Estimated by a model fitted to DFT

crystal; space group; system; method; energy barrier for diffusion (excluding formation) [eV]
SiC; P63mc; Sc_int^+3, 4H; surrogate r2SCAN; 2.27